compound, symmetry, theory, remark, estimated V(dE_g/dV) [eV]
Ag2 Al2 Ge1 S6, "Fdd2, no. 43", ML-r2SCAN meta-GGA, -, -1.30
SrLaDyWO6, I-4, ML-r²SCAN+U, 4f levels left out, 1.04
SrAgP, Pnma, ML-r2SCAN meta-GGA, -, -1.61
CaGe2F8, Pca21, ML-r2SCAN meta-GGA, -, 1.58
Al7 Cr9 S24, "Cm, no. 8", ML-r2SCAN meta-GGA, -, -0.15
Ba1 La2 O4, "Cmcm, no. 63", ML-r²SCAN+U, -, 2.91
RaLaAgSe3, Cmcm, ML-r²SCAN+rVV10, -, 1.23
ordered Sr3SbAs0.5P0.5, "P2_1/c, no. 14", ML-r²SCAN+rVV10, -, -1.52
La1 O8 Sm1 Ta2, "P2, no. 3", ML-r2SCAN meta-GGA, 4f levels left out, -1.76
CsAl3Sb2Te2, P42/mmc, ML-r²SCAN+rVV10, -, 0.82
Sr3SiO5 (tristrontium silicate), "P4/ncc, no. 130", ML-r2SCAN meta-GGA, -, -5.34
MgTeO3 (magnesium tellurite), "P-1, no. 2", ML-r²SCAN+U, -, 3.59
SrMg2(PO4)2, P-3, ML-r2SCAN meta-GGA, -, -3.87
Br9 Ca1 Ge2, "P-1, no. 2", ML-r²SCAN+U+rVV10, -, 1.08
ordered Ba0.5Sr1.5Si, "Pmc2_1, no. 26", ML-r2SCAN meta-GGA, -, 1.31
Zn2GaCr3H8, I4, ML-r²SCAN+U, -, 0.38